Properties predicted by machine learning

| Compound | Symmetry | Theory | Shear modulus [GPa] |
|---|---|---|---|
| Ba2In10Ga21Pd2 intermetallic | P-3m1, No. 164 | ML-r²SCAN | 18.1 |
| hafnium rhenium silicide HfReSi | Pnma, No. 62 | ML-r²SCAN | 114 |
| HgCdTe2 | R-3m | ML-r²SCAN+rVV10 | 15.0 |
| SrC4N6 | Pnnm | ML-r²SCAN | 10.4 |
| TlF·H2O | Cm, No. 8 | ML-r²SCAN+rVV10 | 8.0 |
| H2C8SeClO3 | C2 | ML-r²SCAN+rVV10 | 6.8 |
| AsFeSe2Ti | P2/m, No. 10 | ML-r²SCAN | 30.8 |
| sodium aluminum telluride Na3AlTe3 | P21/c, No. 14 | ML-r²SCAN+rVV10 | 7.7 |
| barium tin nitride Ba9Sn3N2 | P-3m1, No. 164 | ML-r²SCAN | 15.9 |
| calcium palladium copper antimonide Ca2PdCuSb2 | P-6m2, No. 187 | ML-r²SCAN | 29.4 |
| neodymium molybdenum oxide Nd2MoO6 | P212121, No. 19 | ML-r²SCAN | 51 |
| Ga2HNZr4 | P-3m1, No. 164 | ML-r²SCAN | 78 |
| CsO3Sb | R-3, No. 148 | ML-r²SCAN | 26.5 |
| SSeTi | I-4m2, No. 119 | ML-r²SCAN | 24.2 |
| O3SbSr | P21/c, No. 14 | ML-r²SCAN | 60 |
| NbNiPt6Tc4Ti4 | R-3m, No. 166 | ML-r²SCAN | 97 |
| Mg3MnInPt5 intermetallic | P4332, No. 212 | ML-r²SCAN | 58 |
| lithium technetium oxide Li2Tc4O9 | P-3c1, No. 165 | ML-r²SCAN | 71 |
| strontium magnesium silicide Sr2MgSi2 | Cmmm, No. 65 | ML-r²SCAN | 30.5 |
| yttrium zinc silicide Y3Zn2Si4 | C2/m, No. 12 | ML-GGA-PBEsol | 66 |
| copper selenide Cu5Se3 | P42/mnm, No. 136 | ML-r²SCAN+rVV10 | 19.0 |
| In3Pt9SbZn3 | R-3m, No. 166 | ML-r²SCAN | 48.8 |
| magnesium zinc telluride MgZnTe2 | I-42d, No. 122 | ML-r²SCAN | 17.9 |
| VBS | R-3m | ML-r²SCAN+rVV10 | 55 |
| Pd13Tl2 | Fmmm | ML-r²SCAN | 38.0 |
| Ga2GeP4Zn | I-42m, No. 121 | ML-r²SCAN | 57 |
| Bi4Ga3Hf6SbTi2 | P4/nmm, No. 129 | ML-r²SCAN | 36.1 |
| HgInMo6Se10Tl | Pmmn, No. 59 | ML-r²SCAN+rVV10 | 22.7 |
| N4Na2O3 | Pca21, No. 29 | ML-r²SCAN+rVV10 | 15.1 |
| hafnium manganese bromide HfMnBr6 | P-31m, No. 162 | ML-r²SCAN+U | 6.1 |
| SSr2Te | Pbca, No. 61 | ML-r²SCAN+rVV10 | 24.4 |
| CaCuAg intermetallic | P-6m2, No. 187 | ML-r²SCAN | 20.7 |